Surrogate-model predictions

With ML-estimated r²SCAN+rVV10, we obtain for Ta3N5 (001)/BiGaO3 (100) a work of separation of 2.04 J/m².

With ML-estimated r²SCAN+rVV10, we obtain for GaP (100)/cubic GaN (100) a work of separation of 2.81 J/m².

Calculations on spinel-structured ZnGa2O4 (001) with a Fe (110) overlayer with ML-estimated r²SCAN+rVV10 (remark: this method failed a lab check: a work of adhesion's change between two substrates) yield a work of separation of 1.7 J/m².

With ML-estimated r²SCAN+rVV10, we obtain for Ni (111)/MgAl2C2 (0001) (remark: this method failed a lab check: work of separation) a work of separation of 2.38 J/m².

Calculations on Pd13Te3 (111)/GeSe (100) with ML-estimated r²SCAN+rVV10 (remark: this method failed a lab check: work of separation) yield a work of separation of 1.76 J/m².

Calculations on Pm-3n V3Ge(111) on Pm-3m LaMg(111) with ML-estimated r²SCAN+rVV10 yield a work of separation of 2.52 J/m².

With ML-estimated r²SCAN+rVV10, we obtain for Tc (10-11)/Pt (100) a work of separation of 5.57 J/m².

With ML-estimated r²SCAN+rVV10, we obtain for Ge (100)/In4Se3 (100) a work of separation of 1.33 J/m².

With ML-estimated r²SCAN+rVV10, we obtain for Pd (100)/LaRh2 (100) a work of separation of 3.9 J/m².

With ML-estimated r²SCAN+rVV10, we obtain for Cd(0001) on Pd-ended PdCoO2(0001) (delafossite structure) (remark: this method has passed no lab check, and failed one on pairs that react) a work of separation of 3.11 J/m².

With ML-estimated r²SCAN+rVV10, we obtain for Ni3B (011)/ThNi2 (10-11) a work of separation of 3.91 J/m².

With ML-estimated r²SCAN+rVV10, we obtain for Mo3Ge (110)/hexagonal YSi2 (10-10) a work of separation of 4.78 J/m².

With ML-estimated r²SCAN+rVV10, we obtain for V3B2 (201)/Co2MnGa (110) a work of separation of 5.19 J/m².

Calculations on W2C (010)/CuAu (101) with ML-estimated r²SCAN+rVV10 yield a work of separation of 3.59 J/m².

With ML-estimated r²SCAN+rVV10, we obtain for FeNi3 (111)/BaSe3 (100) (remark: this method failed a lab check: work of separation) a work of separation of 2.32 J/m².

Calculations on Ir(111) on LiCl(110) (rock salt structure) with ML-estimated r²SCAN+rVV10 (remark: this method failed a lab check: a work of adhesion's change between two substrates) yield a work of separation of 0.63 J/m².